Learned estimates of DFT results for materials that may not exist.

## MgAl2SnP4 (#5)
ML-r2SCAN+rVV10 results
elastic shear modulus: 38.1 GPa

## MgAl2SbAsSe4 (P3m1)
ML-r2SCAN+rVV10 results
elastic shear modulus: 17.0 GPa

## Cs2KTlF6 (#225)
ML-r2SCAN meta-GGA results
elastic shear modulus: 15.1 GPa

## Pr2TeSe2 (#62)
ML-r2SCAN+D4 results
elastic shear modulus: 28.6 GPa